compound & space group & system & functional & isochoric heat capacity [MJ/(m³ K)] \\
\hline
monoclinic Sr$_2$VN$_3$ & C2/c & T = 300 K & ML-r2SCAN & 2.03 \\
monoclinic Y$_2$Si$_2$SnAs$_3$P$_{10}$ & C2/m & T = 300 K & ML-r2SCAN+rVV10 & 1.66 \\
monoclinic Ba$_2$UO$_2$(AsO$_4$)$_2$ & C2/m & T = 300 K & ML-r2SCAN & 1.87 \\
orthorhombic Zn$_2$BiVO$_6$ & Cmc2$_1$ & T = 300 K & ML-r2SCAN & 2.42 \\
Tl3BO3 & P63/m & at 300 K & ML-r2SCAN & 1.71 \\
rhombohedral Sr$_4$PtSe$_6$ & R$\bar{3}$c & T = 300 K & ML-r2SCAN & 1.49 \\
orthorhombic CaMg$_2$CrN$_4$ & Pmn2$_1$ & T = 300 K & ML-r2SCAN+rVV10 & 2.29 \\
monoclinic Pr(SO$_4$)F & P2$_1$/c & T = 300 K & ML-r2SCAN & 2.16 \\
rhombohedral Ba$_4$SrHf$_5$O$_{15}$ & R$\bar{3}$m & T = 300 K & ML-r2SCAN & 2.39 \\
monoclinic SrPd$_4$As$_6$ & C2/c & T = 300 K & ML-r2SCAN & 2.00 \\
hexagonal Ag$_3$Mg$_2$AsO$_6$ & P6$_3$/mcm & T = 300 K & ML-r2SCAN & 2.59 \\
Ba2CrTaO6 & P63/mmc & at 300 K & ML-r2SCAN+U & 2.47 \\
tetragonal Ca$_4$O$_7$ & I$\bar{4}$2m & T = 300 K & ML-r2SCAN & 2.63 \\
monoclinic Si$_7$As$_5$ & P2/m & T = 300 K & ML-r2SCAN & 1.52 \\
orthorhombic Co$_2$HfSrF$_{11}$ & Imm2, #44 & at 300 K & ML-r2SCAN+U & 2.53 \\
trigonal Mg$_2$Tl$_2$Te$_4$S & P$\bar{3}$m1 & T = 300 K & ML-r2SCAN+rVV10 & 1.33 \\
K2MoO3(SeO3) & Pnma & at 300 K & ML-r2SCAN & 2.03 \\
tetragonal Sr$_2$AsH & P4/nmm & T = 300 K & ML-r2SCAN+rVV10 & 1.40 \\
monoclinic MgCrO$_4$ & C2/c & T = 300 K & ML-r2SCAN+rVV10 & 2.47 \\
gamma-BaP$_2$O$_6$ & - & T = 300 K & ML-r2SCAN & 1.85 \\
rhombohedral Ca$_2$InSbO$_6$ & R3 & T = 300 K & ML-r2SCAN & 2.52 \\
cubic Fr$_2$KCeF$_6$ & Fm$\bar{3}$m & T = 300 K & ML-r2SCAN+U & 1.74 \\
tetragonal TmLiTe$_2$ & P$\bar{4}$2$_1$m & T = 300 K & ML-r2SCAN+rVV10 & 1.41 \\
rhombohedral Na$_6$UO$_6$ & R$\bar{3}$ & T = 300 K & ML-r2SCAN & 2.47 \\
monoclinic InSbS & Cm & T = 300 K & ML-r2SCAN+rVV10 & 1.41 \\
orthorhombic Gd$_7$BiO$_{12}$ & I2$_1$2$_1$2$_1$ & T = 300 K & ML-r2SCAN & 2.24 \\
Mn2SiO5 & Pnnm & at 300 K & ML-r2SCAN & 2.51 \\
triclinic BaAu$_2$SiTeS$_3$ & P1 & T = 300 K & ML-r2SCAN & 1.40 \\
triclinic Ca$_2$BiInO$_6$ & P1 & T = 300 K & ML-r2SCAN+U & 2.50 \\
monoclinic GdTaO$_4$ & P2$_1$/c & T = 300 K & ML-r2SCAN & 2.54 \\
cubic Sr$_4$OS$_3$ & P$\bar{4}$3m & T = 300 K & ML-r2SCAN & 1.38 \\
Cs3Bi2Cl9 & P3 & at 300 K & ML-r2SCAN+rVV10 & 1.19 \\